Crystal  Symmetry  Case  Method  Result
CuPt  Cmce  (110) surface  ML-RPBE  electron work function 4.92 eV
Ra2ScNbO6  Fm-3m  -  ML-r2SCAN  electronic contribution to the dielectric constant 4.84
LiCrV₄O₁₂  C2/c  Li diffusing interstitially, ion charge: 3, path: the easiest  ML-HSE06 on a learned potential's paths  migration barrier 0.52 eV
VW₄Cr  P4/mmm  -  ML-r2SCAN  estimated bandgap energy 0.00 eV